Estimates from a network trained on simulations for possibly hypothetical materials (not first-principles results):

ML-DFT (r2SCAN) gives Cs2BaF4 (I4/mmm) an optical permittivity ε_opt of 2.2.

ML-DFT (r2SCAN) gives Ta2Co2AlSb (I-42d) an optical permittivity ε_opt of 20.

ML-DFT (r2SCAN) gives P2Se2S (R-3m) an ε_elec from r2SCAN of 26.

ML-r2SCANh gives Ga2InSr3Sb3O12 (P-1, No. 2) an optical permittivity ε_opt of 3.7.

ML-hybrid DFT (HSE06) predicts that Al6ON5Cl (P-1) has an optical permittivity ε_opt of 3.6.

ML-r2SCAN0 predicts that Tc2Rb4O9 (P2_1, No. 4) has an optical permittivity ε_opt of 2.5.

ML-hybrid DFT (HSE06) gives OsY4O4 (Pc, No. 7) an optical permittivity ε_opt of 7.5.

ML-r2SCAN and HSE06 predicts that NiCuTe2O8 (P2_1/c, No. 14) has an optical permittivity ε_opt of 4.3.

ML-r2SCANh gives Sn3SrS4 (R3, No. 146) an optical permittivity ε_opt of 8.0.

ML-DFT (r2SCAN) gives HfNd2S5 (Pnma, No. 62) an optical permittivity ε_opt of 7.9.

ML-hybrid DFT (HSE06) predicts that UYBa2S6 (P2_1/c, No. 14) has an optical permittivity ε_opt of 5.6.

ML-hybrid DFT (HSE06) gives InNaSrF6 (P-31c, No. 163) an optical permittivity ε_opt of 1.9.